RbCuMnS2 (I-4m2) | ML-DFT-r2SCAN | high-frequency dielectric constant ε∞ (r2SCAN): 5.17
ZnCdFeBO5 (No. 19) | ML-r2SCAN+U | ΔHf: -1.88 eV per atom
In0.125Al0.4375Ga0.4375N/InN on GaN(0001) | ML-HSE06 + SOC (remark: this method failed a lab check) | valence band offset (In0.125Al0.4375Ga0.4375N relative to InN): -0.94 eV
MoIr on an AlN (000-1) substrate | ML-r2SCAN with HSE06 band edges (remark: this method failed a lab check) | n-type Schottky barrier height: 2.54 eV
glassy As0.15Sb0.2Se0.07S0.58 | ML-r2SCAN+rVV10 (remark: a learned potential made the glass) | volumetric mass density: 3.67 g/cm3
Mg9Al6In12Sn4Ru3 (P3m1) | ML-DFT-r2SCAN | Drude plasma energy ħΩ_p: 3.34 eV
CuPd (110) on top of Sn-ended SrSnO3 (010) | ML-r2SCAN+rVV10 (remark: this method failed a lab check) | ideal work of separation: 1.74 J/m2
Cs2PtC2 (10-10)/CuGaS2 (110) junction, coincidence cell 2 | ML-r2SCAN+rVV10 (remark: this method failed a lab check) | ideal work of separation: 0.30 J/m2
Bi2O3 (P21/c), (010) surface | ML-r2SCAN+rVV10 | IP: 5.13 eV
Zr4Al2S (zirconium aluminum sulfide) (No. 122) | ML-r2SCANh | ΔHf: -0.78 eV per atom
Ta18CdFe3Ni2 intermetallic (No. 200) | ML-DFT-r2SCAN | Drude plasma energy ħΩ_p: 2.47 eV
V2OF8 (No. 9) | ML-r2SCAN+U+rVV10 | ΔHf: -2.71 eV per atom
CsGe2SiAsP2 (C2/m), S on P's site | ML-r2SCAN+rVV10 with HSE06 band edges (remark: further charges may be stable) | transition level ε(0/+) measured from the VBM: 1.30 eV
glassy Al0.57Zr0.35Ta0.08O1.755 | ML-DFT-r2SCAN (remark: a learned potential made the glass) | dielectric constant κ (static): 14.7
YZr2TiN2 (I-4), (102) surface | ML-DFT-r2SCAN | E_surf: 1.76 J/m2
amorphous Zr51B31Cu13Ti5 | ML-DFT-r2SCAN (remark: a learned potential made the glass) | formation energy: -0.26 eV per atom